Machine-learning estimates for real and hypothetical materials (not calculations):

compound, space group, system, method, c-axis lattice thermal conductivity [W/m-K]
yttrium(III) bromide (YBr3), P-31m, T/K = 300, ML-r²SCAN+rVV10, 0.52
CrNb2O6, C2/m, T/K = 300, ML-r²SCAN+U, 4.9